Surrogate-model predictions

| crystal | space group | case | theory | result |
|---|---|---|---|---|
| bixbyite indium oxide | Ia-3 | Te–Be defect pair (Te(O)–Be(i)) | ML-estimated DFT-HSE06 | binding energy (positive if they attract) (Te_O(+2) + Be_i(+2) → Te_O–Be_i(+4)) -0.91 eV |
| CuAu-I ordered InGaAs2 | P-4m2 | Ta–Zr defect pair (Ta(In)–Zr(Ga)), modeled as an ordered alloy | ML-predicted DFT-HSE06 | binding energy (positive if they attract) (Ta_In(0) + Zr_Ga(+1) → Ta_In–Zr_Ga(+1)) 0.13 eV |
| monoclinic zirconia | P2_1/c | Ge–Si defect pair (Ge(Zr)–Si(Zr)) | ML-predicted DFT-HSE06 | binding energy (positive if they attract) (Fermi level at the host's own trapped hole's level) 0.43 eV |
| zinc-blende ZnSe | F-43m | F–P defect pair (F(Se)–P(Se)) | ML-estimated DFT-HSE06 | binding energy (positive if they attract) (F_Se(+1) + P_Se(+1) → F_Se–P_Se(+2)) 0.08 eV |
| zinc-blende InP | F-43m | interstitial Be next to interstitial vanadium (V, which isn't a vacancy) | ML-estimated DFT-HSE06 | binding energy (positive if they attract) (Be_i(0) + vanadium_i(0) → Be_i–vanadium_i(0)) 0.96 eV |
| monoclinic gallium oxide | - | Ti–Cr defect pair (Ti(Ga)–Cr(i)) | ML-predicted DFT-HSE06 | binding energy (positive if they attract) (Fermi level at the conduction band's bottom) 0.12 eV |
| diamond cubic silicon | Fd-3m | Pd–Li defect pair (Pd(Si)–Li(i)) | ML-estimated DFT-HSE06 | binding energy (positive if they attract) (between neutral defects) 0.97 eV |
| 4H-SiC | P63mc | Au on C's site next to S on C's site | surrogate DFT-HSE06 | binding energy (positive if they attract) (Fermi level at the conduction band's bottom) 1.62 eV |